Note: every value here is a machine-learned estimate of the named method's result; none was calculated or measured. Some random noise has been added.

At the ML-predicted r2SCAN level, the segregation energy (minimum dopant energy over interface sites minus its energy within the semiconductor) for an extra Ti atom between lattice sites at the SiGe(110) face beneath a layer of Sn (remark: an idealized interface) is -1.0 eV.
For the Te-on-Ge substitution at the interface between Mo3Ge (A15) and Ge(111) (remark: an idealized interface), we find the ML-predicted r2SCAN segregation energy per atom (most stable interface position minus a position inside the semiconductor) to be about -2.8 eV.
The ML-predicted r2SCAN value of the segregation energy (best interface site versus semiconductor bulk, negative values favour pile-up) for the Li interstitial in the interfacial region of Hf3Si2/Si(111) (remark: an idealized interface) is -0.3 eV.
Estimated segregation energy per atom (most stable interface position minus a position inside the semiconductor) for one B atom in an interstitial position at the buried interface of EuSi2-covered Si(110) (remark: an idealized interface) (ML-predicted r2SCAN): -3.9 eV.
For the solute segregation energy (energy with the dopant at its preferred interface site less that with it in the semiconductor) for an interstitial Ti atom where Pd meets Ge(001) (remark: an idealized interface), the ML-predicted r2SCAN value is -1.7 eV.
Density functional theory with ML-predicted r2SCAN puts the segregation energy (dopant energy at the best interface site minus that inside the semiconductor) for a single Ag interstitial at the Sr5Ge3 (relaxed from COD 8101451)/Ge(110) interface (remark: an idealized interface) at -2.1 eV.
Checked the ML-predicted r2SCAN best-site segregation energy for an extra Ni atom between lattice sites located at the Si(001)/Lu boundary (remark: an idealized interface) and got -2.1 eV.
If you need the solute segregation energy (energy with the dopant at its preferred interface site less that with it in the semiconductor) for an extra Zn atom between lattice sites at the interface that Si3Ge(001) forms with amorphous HfO2 (remark: an idealized interface; a learned potential made the glass), ML-predicted r2SCAN gives -1.99 eV.
The ML-predicted r2SCAN value of the segregation energy per atom (most stable interface position minus a position inside the semiconductor) for the vanadium interstitial placed at the YZn3-on-Si(110) interface (remark: an idealized interface) is -1.71 eV.
ML-predicted r2SCAN | the Ni3Sb/Si(111) interface with the Pd_i defect (remark: an idealized interface) | segregation energy (best interface site versus semiconductor bulk, negative values favour pile-up) | -1.4 eV
Within ML-predicted r2SCAN, the interfacial segregation energy for a single S interstitial located at the Si(001)/ScRu boundary (remark: an idealized interface) comes to -2.6 eV.
For the V3Ge (relaxed from COD 1538974)/Si(001) heterointerface hosting the Nb interstitial (remark: an idealized interface), ML-predicted r2SCAN gives the interface segregation energy as -1.81 eV.
The bulk-to-interface transfer energy (dopant energy at the best interface site minus that in the semiconductor) for the Te-on-Si substitution at the boundary between Si(110) and a film of Al (remark: an idealized interface), according to ML-predicted r2SCAN, is about -2.5 eV.
With the ML-predicted r2SCAN functional, the minimum segregation energy (interface minus semiconductor interior, at the most favourable site) for the SrGe/Si(110) heterointerface hosting interstitial vanadium (remark: an idealized interface) works out to -1.36 eV.
With exchange and correlation described by ML-predicted r2SCAN, the segregation energy (dopant energy at the best interface site minus that inside the semiconductor) for the Li_i defect at the plane of contact between LaZn and Si(001) (remark: an idealized interface) is about 0.17 eV.
In ML-predicted r2SCAN, the dopant segregation energy (best interface site relative to the semiconductor interior, negative if the interface is preferred) associated with the Cr interstitial at the junction of Nb3Au2 (relaxed from COD 1510447) and SiGe(110) (remark: an idealized interface) is -3.48 eV.
